orthorhombic BiF₇Ga₂O in Imm2 was studied in ML-r2SCAN, where its B0 equals 64 GPa.
Within ML-r2SCAN+rVV10, tetragonal Al₂S₂Te in I4₁md is found to have a B0 of 34 GPa.
orthorhombic Cs₂CuGaSi₃Sr in Pmn2₁ was studied in ML-r2SCAN, where its B0 equals 24 GPa.
Within ML-r2SCAN, monoclinic ScZn₆Zr₂ in C2/m is found to have a B0 of 101 GPa.
hexagonal Cd₂Mo₂N₆PdSe in P6₃/mmc was studied in ML-r2SCAN+rVV10, where its B0 equals 166 GPa.
Within ML-r2SCAN, RhIr3Si2 in P21/m is found to have a B0 of 276 GPa.
triclinic In₂Mg₃Pr₃S₉Sb in P1̄ was studied in ML-r2SCAN+rVV10, where its B0 equals 61 GPa.
Within ML-r2SCAN, PdCrOsO6 in P2/m is found to have a B0 of 217 GPa.
orthorhombic F₂La₂PdSr in Cmcm was studied in ML-r2SCAN, where its B0 equals 55 GPa.
monoclinic Al₃Pt₂Sr₂ in C2/m was studied in ML-r2SCAN, where its B0 equals 72 GPa.
Within ML-r2SCAN+rVV10, monoclinic CuS₂SrTeY in C2 is found to have a B0 of 53 GPa.
Within ML-r2SCAN+D4, orthorhombic AgS₂Y in Imma is found to have a B0 of 69 GPa.
cubic Al₄SrY₁₂ in Im3̄ was studied in ML-r2SCAN+rVV10, where its B0 equals 46 GPa.
Within ML-r2SCAN, trigonal GeV₅ in P3̄m1 is found to have a B0 of 173 GPa.
orthorhombic Mo₁₃Nb₃ in Amm2 was studied in ML-r2SCAN, where its B0 equals 257 GPa.
Within ML-r2SCAN, Nb2PdSn in P6/mmm is found to have a B0 of 167 GPa.
Within ML-r2SCAN, trigonal Li₂N₂Pu in P3̄m1 is found to have a B0 of 109 GPa.
BaY2TiO6 in P42/n was studied in ML-r2SCAN, where its B0 equals 141 GPa.
orthorhombic GeNiTe in Pmn2₁ was studied in ML-r2SCAN, where its B0 equals 95 GPa.
tetragonal AsKNiS₄ in P4₂/mnm was studied in ML-r2SCAN+rVV10, where its B0 equals 17 GPa.
cubic BaCsH₆Ir in F4̄3m was studied in ML-r2SCAN, where its B0 equals 29 GPa.
Mo2FeRu5In2 in P4/mbm was studied in ML-r2SCAN, where its B0 equals 228 GPa.
Within ML-r2SCAN, Mg2VO4Br in Cc is found to have a B0 of 73 GPa.
MnRh4Al5 in P4/mmm was studied in ML-r2SCAN, where its B0 equals 179 GPa.
Within ML-r2SCAN, Y5N4 in R3m is found to have a B0 of 120 GPa.
tetragonal Al₄Ba₂In₃Mg in P4̄m2 was studied in ML-r2SCAN, where its B0 equals 47 GPa.
Rb16Th2Mo3W9O48 in C2/c was studied in ML-r2SCAN, where its B0 equals 26 GPa.
Within ML-PBEsol, monoclinic Ca₄Hf₃N₉Ti₂ in P2/m is found to have a B0 of 189 GPa.
Ca9V3Ga10Ag24Pd2 in R3m was studied in ML-r2SCAN, where its B0 equals 74 GPa.
Within ML-r2SCAN+rVV10, triclinic DyGe₁₆PSe₃₀ in P1 is found to have a B0 of 21 GPa.
Within ML-r2SCAN, Hf3Al4Cu3AgPt in C2 is found to have a B0 of 146 GPa.
Within ML-r2SCAN, In3CrS4 in P-43m is found to have a B0 of 27 GPa.